Machine-learning estimates for known or invented materials:

Calculations on Ru2Si on 4H-SiC (0001) with ML-r²SCAN with HSE06 band edges (remark: this method failed a lab check) yield an E_c − E_F at the interface of 1.35 eV.
Calculations on VNi2 on AlN (0001) with ML-r²SCAN with HSE06 band edges (remark: this method failed a lab check) yield an E_c − E_F at the interface of 2.93 eV.
With ML-r²SCAN with HSE06 band edges, we obtain for Cr3Ge on GaN (000-1) (remark: this method failed a lab check) an E_c − E_F at the interface of 0.88 eV.
With ML-r²SCAN with HSE06 band edges, we obtain for YPt2 on 4H-SiC(000-1) (remark: this method failed a lab check) an E_c − E_F at the interface of 1.08 eV.
With ML-r²SCAN with HSE06 band edges, we obtain for Er3Si5 on AlGaN2 (10-10) (remark: this method failed a lab check; 4f levels left out) an E_c − E_F at the interface of 1.55 eV.
With ML-r²SCAN with HSE06 band edges, we obtain for Nb5Si3 on ZnTe(001) (remark: this method failed a lab check) an E_c − E_F at the interface of 1.36 eV.
Calculations on PdGe on β-Ga2O3 (010) with ML-r²SCAN with HSE06 band edges (remark: this method failed a lab check) yield an E_c − E_F at the interface of 0.95 eV.
Calculations on TaB2 on Si(111) with ML-r²SCAN with HSE06 band edges (remark: this method failed a lab check) yield an E_c − E_F at the interface of 0.52 eV.
With ML-r²SCAN with HSE06 band edges, we obtain for ScGe on Si (100), with segregated S (remark: this method failed a lab check) an E_c − E_F at the interface of 0.21 eV.
Calculations on HfCo2 on GaSb (100) with ML-r²SCAN with HSE06 band edges (remark: this method failed a lab check) yield an E_c − E_F at the interface of 0.37 eV.
With ML-r²SCAN with HSE06 band edges, we obtain for ScNi2Ga on AlGaN2 (0001) (remark: this method failed a lab check) an E_c − E_F at the interface of 1.57 eV.
With ML-r²SCAN with HSE06 band edges, we obtain for MgIn on Si (111), with segregated Mg (remark: this method failed a lab check) an E_c − E_F at the interface of 0.55 eV.